Estimated by a model fitted to DFT

| Crystal | Case | Method | Remark | Result |
|---|---|---|---|---|
| sapphire (Al2O3) | Ag on Al's site next to interstitial Li | estimated HSE06 | - | complex binding energy, Ag_Al(-1) + Li_i(+1) → Ag_Al–Li_i(0) 0.89 eV |
| monoclinic HfO2 | Cu_i-Ni_i complex | estimated HSE06 | shallow levels aren't counted | transition level above valence band (+4/+3) 1.68 eV |